- RbInGe2I6 in R3: ML-r²SCAN+rVV10 heat of formation -0.58 eV/atom